# Properties predicted by machine learning for known or invented materials (not first-principles results)

With ML-r2SCAN shifted to the HSE06 gap, we obtain for BaTaF7 (space group P21/c) a direct-transition absorption coefficient α(589 nm) of 0 per μm.
With ML-r2SCAN meta-GGA, we obtain for LaNbIrO6 (space group P-31c) a magnetic transition temperature from mean-field theory (MFT) of 41 K.
With ML-r2SCAN meta-GGA, we obtain for Ag12Fe6As (space group Im-3) a current spin polarisation P of 53 %.
Calculations on Sr2Pt4Ge3 (space group Cmce) with ML-r2SCAN meta-GGA yield an energy width ΔE of the hyperbolic window of 0.00 eV.